ML-r2SCAN+rVV10 gives the In₂S₅ bilayer (remark: this method failed a lab check) a work of separation of 0.38 J/m².
ML-r2SCAN meta-GGA gives NiSi2 on AlGaAs2(110) an interface energy of 1.0 J/m².